GaGeTeSe glass (atomic ratio Ga:Ge:Te:Se = 14:18:25:43)
functional: an ML model of a learned potential
density: 4.74 g/cm³